Estimates for ideal, clean interfaces

## MnAl(001) deposited on BAs(110)
ML-r²SCAN+rVV10 results
remark: this method failed a lab check: work of separation
work of separation: 2.73 J/m²